Surrogate-model predictions

a C2/m Hf2Te(001)/P4/mmm NbRu(101) stack was studied in surrogate r²SCAN+rVV10, where its work of interfacial separation equals 2.48 J/m2. Within surrogate r²SCAN+rVV10, a Fm-3m Pt(100)/Im-3m Ir3Ge7(100) stack is found to have a work of interfacial separation of 3.87 J/m2. In(101) on B-terminated ReB2(0001) (rhenium diboride type) was studied in surrogate r²SCAN+rVV10 (remark: this method has passed no lab check, and failed one on pairs that react), where its work of separation (WoS) equals 1.11 J/m2. Within surrogate r²SCAN+rVV10, an I41/amd TiO2(101)/R-3 ZnTiO3(10-14) stack is found to have a work of interfacial separation of 0.91 J/m2. a P4/mmm MnPt(001)/P63/mmc Ti2InN(0001) stack was studied in surrogate r²SCAN+rVV10, where its work of interfacial separation equals 4.19 J/m2. a P21/m NbSe3(10-1)/P63/mmc Be(0001) stack was studied in surrogate r²SCAN+rVV10, where its work of interfacial separation equals 0.3 J/m2. Within surrogate r²SCAN+rVV10, Cmcm Zr3AlN(001) on P-1 HfZrO4(110) [baddeleyite (110)] (remark: this method failed a lab check: work of separation) is found to have a work of interfacial separation of 2.18 J/m2. P21/c SrBiO3(010) on F-43m AlSb(110) was studied in surrogate r²SCAN+rVV10, where its work of interfacial separation equals 2.34 J/m2.